Within ML-r²SCAN, Ni2CdB6O12 (R-3) is found to have a static dielectric constant κ of 7.

FeAl2MnO6 (Cmcm) was studied in ML-r2SCAN+rVV10, where its static dielectric constant κ equals 12.

SrCd3S4 (P63/mmc) was studied in ML-r2SCAN and r2SCAN+rVV10, where its static dielectric constant κ equals 12.

MoMgCaO5 (C2/m) was studied in ML-r2SCAN and HSE06, where its static dielectric constant κ equals 13.

Within ML-r2SCAN and r2SCAN+rVV10, C38H34N6 (P-1) is found to have a static dielectric constant κ of 3.9.

Within ML-r2SCAN+U, with HSE06's ε∞, BaLaCrMoO6 (Pc) is found to have a static dielectric constant κ of 24.

Within ML-r²SCAN, SrCa2N2 (P-3m1) is found to have a static dielectric constant κ of 24.

Within ML-r2SCAN+rVV10 and HSE06, MnC6H2O4F2·2H2O (P-1) is found to have a static dielectric constant κ of 4.5.

Within ML-r2SCAN+rVV10, ZrLiCsCl6 (P-31c) is found to have a static dielectric constant κ of 6.3.

Within ML-r2SCAN+U and HSE06, ZrNi2O5 (Pnnm) is found to have a static dielectric constant κ of 14.

Within ML-r²SCAN, CdOHCl (Pnma) is found to have a static dielectric constant κ of 8.

VAg2LiO4 (Pmn21) was studied in ML-r²SCAN, where its static dielectric constant κ equals 10.

TiSrGeO5 (P-1) was studied in ML-r²SCAN, where its static dielectric constant κ equals 27.

AgNi2GaF8 (Cmmm) was studied in ML-r2SCAN+U, with HSE06's ε∞, where its static dielectric constant κ equals 5.9.

Within ML-r2SCAN and r2SCAN+rVV10, Ba3O2At2 (C2/m) is found to have a static dielectric constant κ of 11.

Within ML-r2SCAN and HSE06, MnFr3H5 (I4/mcm) is found to have a static dielectric constant κ of 10.